Surrogate-model predictions

film of AlB2-type YSi<sub>2</sub>(11-20) on NaTmS<sub>2</sub>(0001) by ML-predicted r²SCAN+rVV10 (remark: this method failed a lab check: work of separation) → interfacial work of separation 0.77 J m⁻²
film of BeF<sub>2</sub>(10-10) on CuInS<sub>2</sub>(103) by ML-predicted r²SCAN+rVV10 → interfacial work of separation 0.9 J m⁻²
Pm-3m CoAl(110) on Fddd Sc2Te3(001) by ML-predicted r²SCAN+rVV10 (remark: this method failed a lab check: work of separation) → interfacial work of separation 1.71 J m⁻²
wolframite-structured MgWO<sub>4</sub>(010)–Pd(111) interface by ML-predicted r²SCAN+rVV10 (remark: this method failed a lab check: a work of adhesion's change between two substrates) → interfacial work of separation 0.89 J m⁻²
Tl(0001) on BaO(110) (rock salt structure) by ML-predicted r²SCAN+rVV10 (remark: this method failed a lab check: a work of adhesion's change between two substrates) → interfacial work of separation 0.82 J m⁻²
film of In(110) on KLaTe<sub>2</sub>(0001) by ML-predicted r²SCAN+rVV10 (remark: this method failed a lab check: work of separation) → interfacial work of separation 0.44 J m⁻²
I4/mmm TiGa3(001) on Fddd Sc2Se3(001) by ML-predicted r²SCAN+rVV10 (remark: this method failed a lab check: work of separation) → interfacial work of separation 1.28 J m⁻²
film of VRh<sub>3</sub>(110) on CdZnTe<sub>2</sub>(112) [zincblende (110)] by ML-predicted r²SCAN+rVV10 (remark: this method failed a lab check: work of separation) → interfacial work of separation 2.24 J m⁻²
film of YB<sub>12</sub>(111) on SrPd<sub>5</sub>(10-10) by ML-predicted r²SCAN+rVV10 → interfacial work of separation 3.63 J m⁻²
Pm-3m TiTc(110) on P63/mmc NiAs(10-10) by ML-predicted r²SCAN+rVV10 → interfacial work of separation 3.26 J m⁻²
I4/mmm TaNi2(001) on Pbam Pb3O4(100) by ML-predicted r²SCAN+rVV10 (remark: this method failed a lab check: work of separation) → interfacial work of separation 2.79 J m⁻²
P-6m2 WN(0001) on P-3m1 SrMg2Sb2(0001) by ML-predicted r²SCAN+rVV10 (remark: this method failed a lab check: work of separation) → interfacial work of separation 2.34 J m⁻²
film of TaNi<sub>2</sub>(112) on Pd<sub>4</sub>S(110) by ML-predicted r²SCAN+rVV10 → interfacial work of separation 4.9 J m⁻²
film of BaTe<sub>2</sub>(112) on MgSiN<sub>2</sub>(100) by ML-predicted r²SCAN+rVV10 → interfacial work of separation 1.07 J m⁻²
film of Ta<sub>5</sub>Ge<sub>3</sub>(110) on Au(110) by ML-predicted r²SCAN+rVV10 → interfacial work of separation 3.3 J m⁻²
Pmmn Cu3Al(100) on P-3m1 HfTe2(0001) by ML-predicted r²SCAN+rVV10 → interfacial work of separation 0.76 J m⁻²
film of Zr(0001) on CuCrO<sub>2</sub>(11-20) by ML-predicted r²SCAN+rVV10 (remark: this method failed a lab check: work of separation) → interfacial work of separation 3.31 J m⁻²
film of Na(100) on Ge(111) by ML-predicted r²SCAN+rVV10 (remark: this method failed a lab check: work of separation) → interfacial work of separation 1.46 J m⁻²
C2/m TaAs2(20-1) on I4/mcm Zr2Si(101) by ML-predicted r²SCAN+rVV10 → interfacial work of separation 2.93 J m⁻²
film of Ti<sub>5</sub>Si<sub>4</sub>(100) on Ta<sub>3</sub>B<sub>2</sub>(100) by ML-predicted r²SCAN+rVV10 → interfacial work of separation 4.89 J m⁻²
film of ZnSe(110) on K<sub>3</sub>P(10-10) by ML-predicted r²SCAN+rVV10 → interfacial work of separation 0.38 J m⁻²
film of FeNi<sub>3</sub>(111) on NbSi<sub>2</sub>(0001) by ML-predicted r²SCAN+rVV10 → interfacial work of separation 4.35 J m⁻²
P-3m1 Pr2O2S(01-11) on P-3m1 Sm2O2S(01-11) by ML-predicted r²SCAN+rVV10 → interfacial work of separation 1.69 J m⁻²
film of PdCoO<sub>2</sub>(0001) on CuInTe<sub>2</sub>(110) by ML-predicted r²SCAN+rVV10 (remark: this method failed a lab check: work of separation) → interfacial work of separation 2.51 J m⁻²
film of ScNi<sub>2</sub>(111) on ZrMo<sub>2</sub>(111) by ML-predicted r²SCAN+rVV10 → interfacial work of separation 4.84 J m⁻²
film of TiGa<sub>3</sub>(101) on RuIn<sub>3</sub>(101) by ML-predicted r²SCAN+rVV10 (remark: this method failed a lab check: work of separation) → interfacial work of separation 2.37 J m⁻²
film of Ti<sub>5</sub>Si<sub>3</sub>(10-11) on CuAu(101) by ML-predicted r²SCAN+rVV10 → interfacial work of separation 3.19 J m⁻²
film of CuAu<sub>3</sub>(100) on SrO<sub>2</sub>(001) by ML-predicted r²SCAN+rVV10 (remark: this method failed a lab check: work of separation) → interfacial work of separation 0.77 J m⁻²
film of Mo(100) on Cr<sub>3</sub>Si(100) by ML-predicted r²SCAN+rVV10 → interfacial work of separation 5.62 J m⁻²
film of TaS<sub>3</sub>(10-1) on MnF<sub>2</sub>(100) by ML-predicted r²SCAN+rVV10 (remark: this method failed a lab check: work of separation) → interfacial work of separation 0.39 J m⁻²
film of Cu<sub>3</sub>Sn(001) on SrCuAs(10-12) by ML-predicted r²SCAN+rVV10 (remark: this method failed a lab check: work of separation) → interfacial work of separation 1.33 J m⁻²
film of Ni(110) on Mo(100) by ML-predicted r²SCAN+rVV10 → interfacial work of separation 4.51 J m⁻²